Surrogate-model predictions for real and hypothetical materials (not first-principles results).

Calculations on a-Ge0.55Al0.3Y0.15O1.403N0.248 with ML-r2SCAN (remark: a learned potential made the glass) yield a formation energy of -2.37 eV per atom.

Calculations on amorphous Sc63Y22Si15 oxide with ML-r2SCAN (remark: a learned potential made the glass) yield a formation energy of -3.47 eV per atom.

With ML-r2SCAN+D3, we obtain for a-Si15Se66Te19 (remark: a learned potential made the glass) a formation energy of -0.13 eV per atom.

With ML-r2SCAN+D3, we obtain for a-Ge39Ga15S46 (remark: a learned potential made the glass) a formation energy of -0.26 eV per atom.

With ML-r2SCAN, we obtain for amorphous Si41La31Al28 oxynitride with 8% N (remark: a learned potential made the glass) a formation energy of -3.09 eV per atom.

Calculations on amorphous Sr47Si34Sc19 oxynitride with 22% N with ML-r2SCAN (remark: a learned potential made the glass) yield a formation energy of -2.80 eV per atom.

Calculations on amorphous 37Y2O3–56.2TiO2–6.8SiO2 (mol%) with ML-r2SCAN (remark: a learned potential made the glass) yield a formation energy of -3.34 eV per atom.

Calculations on amorphous Ge25As8Se67 with ML-r2SCAN+D3 (remark: a learned potential made the glass) yield a formation energy of -0.14 eV per atom.

With ML-r2SCAN, we obtain for amorphous 79.5SiO2–13.9Y2O3–6.6Al2O3 (mol%) (remark: a learned potential made the glass) a formation energy of -3.14 eV per atom.

With ML-r2SCAN, we obtain for a-Si0.75Ta0.25O1.246N0.586 (remark: a learned potential made the glass) a formation energy of -2.21 eV per atom.

With ML-r2SCAN, we obtain for amorphous 61MgO–32SiO2–7TiO2 (mol%) (remark: a learned potential made the glass) a formation energy of -2.95 eV per atom.

With ML-r2SCAN, we obtain for amorphous Al47Ta37Si9Sr7 oxide (remark: a learned potential made the glass) a formation energy of -3.06 eV per atom.

With ML-r2SCAN, we obtain for a-Si0.85Al0.15O1.353N0.382 (remark: a learned potential made the glass) a formation energy of -2.44 eV per atom.

Calculations on amorphous 80.2SiO2–16.8Sc2O3–3Ta2O5 (mol%) with ML-r2SCAN (remark: a learned potential made the glass) yield a formation energy of -3.10 eV per atom.

Calculations on a-Ga20Ge80 with ML-r2SCAN+D3 (remark: a learned potential made the glass) yield a formation energy of -0.23 eV per atom.

With ML-r2SCAN+D3, we obtain for a-Ge24Ga15As11Te50 (remark: a learned potential made the glass) a formation energy of -0.05 eV per atom.

With ML-r2SCAN, we obtain for amorphous Al60Mn21Sc19 oxynitride with 17% N (remark: a learned potential made the glass) a formation energy of -2.72 eV per atom.

Calculations on a-As22Te69Se9 with ML-r2SCAN+D3 (remark: a learned potential made the glass) yield a formation energy of 0.11 eV per atom.

With ML-r2SCAN, we obtain for amorphous Mg46As40Ti14 oxynitride with 12% N (remark: a learned potential made the glass) a formation energy of -2.37 eV per atom.

Calculations on amorphous 46.4SiO2–19Y2O3–34.5SrO (mol%) with ML-r2SCAN (remark: a learned potential made the glass) yield a formation energy of -3.36 eV per atom.

Calculations on amorphous 33.8Al2O3–46.2SiO2–20Y2O3 (mol%) with ML-r2SCAN (remark: a learned potential made the glass) yield a formation energy of -3.25 eV per atom.

With ML-r2SCAN, we obtain for amorphous Si41Y40La19 oxide (remark: a learned potential made the glass) a formation energy of -3.46 eV per atom.

With ML-r2SCAN, we obtain for amorphous 70MgO–19TiO2–11SrO (mol%) (remark: a learned potential made the glass) a formation energy of -2.91 eV per atom.

With ML-r2SCAN+D3, we obtain for a-Sb29Ga18S53 (remark: a learned potential made the glass) a formation energy of -0.38 eV per atom.

Calculations on amorphous Ti51Si49 oxynitride with 15% N with ML-r2SCAN (remark: a learned potential made the glass) yield a formation energy of -2.63 eV per atom.

Calculations on a-Sb12Se88 with ML-r2SCAN+D3 (remark: a learned potential made the glass) yield a formation energy of 0.04 eV per atom.

With ML-r2SCAN+D3, we obtain for amorphous Ge24Si7Se69 (remark: a learned potential made the glass) a formation energy of -0.21 eV per atom.

Calculations on amorphous Al38Mg34Ta18As10 oxide with ML-r2SCAN (remark: a learned potential made the glass) yield a formation energy of -2.92 eV per atom.

With ML-r2SCAN+D3, we obtain for a-Ge33As18Si13Se36 (remark: a learned potential made the glass) a formation energy of -0.08 eV per atom.

With ML-r2SCAN+D3, we obtain for a-Ge16Sb20S47Te17 (remark: a learned potential made the glass) a formation energy of -0.18 eV per atom.

Calculations on amorphous 63.9SiO2–26.8SrO–6.2TiO2–3.1Y2O3 (mol%) with ML-r2SCAN (remark: a learned potential made the glass) yield a formation energy of -3.12 eV per atom.

Calculations on a-Sb34Se66 with ML-r2SCAN+D3 (remark: a learned potential made the glass) yield a formation energy of -0.14 eV per atom.